Learned estimates of DFT results for real and hypothetical materials (not first-principles results)

[ML-r2SCAN+rVV10 with HSE06 band edges] I4/mcm TlInSe2(211) on Pnma Ca2Si(011): valence band step from Ca2Si to TlInSe2 = -1.1 eV
[ML-r2SCAN+rVV10 with HSE06 band edges] Pa-3 MgTe2(100) on Fm-3m CdO(100): valence band step from CdO to MgTe2 = 1.1 eV